Surrogate-model predictions

[surrogate HSE06 hybrid DFT] anatase titanium(IV) oxide (I4_1/amd, tetragonal), vanadium interstitial defect next to a substitutional niobium impurity at the titanium site (remark: shallow levels aren't counted): triple donor level (+3/+2) above Ev = 2.99 eV
[ML-predicted HSE06 hybrid DFT] wurtzite AlN (P63mc), As on Al's site next to Si on Al's site: complex binding energy (As(Al)[0] + Si(Al)[+1] ⇌ (As(Al)-Si(Al))[+1], positive if bound) = 0.25 eV
[ML-predicted HSE06 hybrid DFT] rutile germanium(IV) oxide, substitutional tantalum impurity at the germanium site next to a substitutional silicon impurity at the germanium site (Ta(Ge)–Si(Ge)): complex binding energy (Si(Ge)[0] + Ta(Ge)[+1] ⇌ (Si(Ge)-Ta(Ge))[+1], positive if bound) = 0.11 eV
[ML-HSE06 hybrid DFT] corundum (aluminum(III) oxide), vanadium interstitial defect next to a substitutional zirconium impurity at the aluminum site (remark: shallow levels aren't counted): acceptor level (0/-1) below Ec = 1.12 eV